Estimates for ideal, clean interfaces

1. YAg (110) (Pm-3m) on an YRh2 (111) (Fd-3m) substrate: ML-r2SCAN+rVV10 work of separation 2.82 J/m²
2. Co2FeAl (111) (Fm-3m) on a NbB2 (11-20) (P6/mmm) substrate: ML-r2SCAN+rVV10 work of separation 4.2 J/m²
3. TiSi (210) (Pnma) on a Ti6O (10-10) (P-31c) substrate: ML-r2SCAN+rVV10 work of separation 3.58 J/m²
4. BiFeO3 (11-20) (R3c) on a XeF4 (10-2) (P21/c) substrate: ML-r2SCAN+rVV10 work of separation 1.14 J/m²